Read every value below as a machine-learned estimate of what the stated method would give, not as a calculation or measurement. Some random noise has been added.

With ML-r2SCAN+rVV10, the relaxed work of adhesion for a film of Co(0001) on ζ-Fe2N-type Mo2C(101) with S at a dose of 4.7e14 cm^-2 at the interface (remark: this method has passed no lab check, and failed one on pairs that react) is about 2.6 J/m2.
Applied to IrSn (relaxed from COD 1522618) on Si(001) with a single C atom replacing Si at the interface (remark: an idealized interface), ML-r2SCAN gives the segregation energy (minimum dopant energy over interface sites minus its energy within the semiconductor) as -0.3 eV.
We consider an extra Ru atom between lattice sites attached to the dopant-decorated vacancy CV in silicon (remark: all defects neutral), for which the ML-HSE06 binding energy of the added interstitial is 4.3 eV.
Density functional theory with ML-HSE06 puts the binding energy (cost of moving the two defects far apart, all species neutral) for the nearest-neighbour configuration of Sc at an interstitial site and the S interstitial in rutile GeO2 at 2.5 eV.
ML-HSE06 | the 1NN complex of Sr at a site normally held by Si with an extra N atom between lattice sites in Si (remark: all defects neutral) | pair binding energy | 2.7 eV
Next is the Ag(001)/tungsten carbide-type TaN(10-10) boundary decorated with H at 4.3 atoms per nm² (remark: this method has passed no lab check, and failed one on pairs that react), where ML-r2SCAN+rVV10 puts the relaxed work of separation (cost per unit area of detaching the film, with the impurity on the more favourable face) at about 0.67 J/m².
Estimated interfacial work of separation for an interface holding S impurities at 5.9e14 cm⁻² between Cu(111) and Ta2C(01-12) (anti-CdI2 structure) (remark: not checked against measurements) (ML-r2SCAN): about 1.1 J/m².
Our ML-r2SCAN estimate of the dopant segregation energy for one P atom in place of a host Si atom at the buried interface of Ni3Ge-covered Si(111) (remark: an idealized interface) is about -0.3 eV.
The binding energy of the added interstitial that ML-HSE06 assigns to the vacancy-centred Mg3V cluster in Ge after capturing a single Au interstitial (remark: all defects neutral) is 3.26 eV.
What does ML-r2SCAN give for the work of separation (relaxed separated slabs minus the joined interface, per unit area, with the impurity on its preferred side) of the AgMg(110)/LaScO3(100) (orthorhombic perovskite structure) boundary decorated with 5.5 atoms/nm² of B (remark: not checked against measurements)? about 1.7 J/m².
Turning to the Ir(111)/rock salt-type TaN(001) stack with 1.4e15 B atoms per square centimetre between the layers (remark: not checked against measurements), the ML-r2SCAN work of separation (relaxed separated slabs minus the joined interface, per unit area, with the impurity on its preferred side) amounts to 3.0 J/m².
Here the dopant segregation energy (best interface site relative to the semiconductor interior, negative if the interface is preferred) for Mg at a site normally held by Si at the interface between NbIr (relaxed from COD 2310164) and SiGe(001) (remark: an idealized interface) is given by ML-r2SCAN as -2.2 eV.
ML-HSE06 puts the defect binding energy (pair and separate parts all uncharged, positive means bound) for monolayer MoS2 containing Se on the S sublattice and Au at a site normally held by Mo as nearest neighbours at 0.12 eV.
Note that the ML-r2SCAN interfacial work of separation for Nb(110) on Ta2B(101) (CuAl2 structure) with 5.7 Si atoms per square nanometre trapped beneath the film (remark: not checked against measurements) is about 3.5 J/m2.
